# A fitted model's guesses for known or invented materials (not simulated directly)

We ran ML-r²SCAN+rVV10 on Ta2TeO8 (Cmcm) and found that its estimated band gap is 2.5 eV.

We ran ML-r2SCAN on orthorhombic In2NiSc (#63) and found that its bulk modulus is 98 GPa.

When amorphous Si83N17 oxide is calculated with ML-r2SCAN (remark: a learned potential made the glass), the static dielectric constant is 4.2.

When a neutral Mn vacancy in Mn5Ta3O20 (P1) (Mn-rich) is calculated with ML-r²SCAN+U, the defect formation energy is 7.6 eV.

We ran ML-r²SCAN+rVV10 on amorphous Zr64Hf29La7 oxide (remark: a learned potential made the glass) and found that its formation energy is -3.7 eV/atom.

When amorphous N40Mg60 at 2.441 g/cm³ is calculated with ML-r²SCAN+rVV10 (remark: a learned potential made the glass), the Young's modulus is 119 GPa.

We ran ML-r²SCAN+rVV10 on a (001)-oriented triclinic Mn3Sb4(C2H4)2(OH)2S8 surface (#2) (from the bulk band edges) and found that its ionization potential is 5.0 eV.

We ran ML-r2SCAN on a (201)-oriented surface of orthorhombic tricobalt phosphide (Co3P) (#62) and found that its work function is 4.6 eV.

We ran ML-r2SCAN on tetragonal Mn4BaFrAs4 (#123) and found that its shear modulus is 24 GPa.

We ran an ML model of a dielectric-dependent hybrid with spin–orbit coupling on the β-Al1.25In0.5Ga0.25O3–β-In0.25Al0.75GaO3 heterointerface, coherently strained to (−201)-oriented β-Ga2O3 (remark: this method failed a lab check) and found that its hole barrier from the first layer into the second is 0.1 eV.

We ran ML-r2SCAN on orthorhombic Au5SrGe2 (#71) and found that its shear modulus is 20 GPa.

When a N substitutional on O in ordoñezite (zinc antimonate) is calculated with ML-HSE06 (remark: further charges may be stable), the transition level above valence band (+1/0) is 0.2 eV.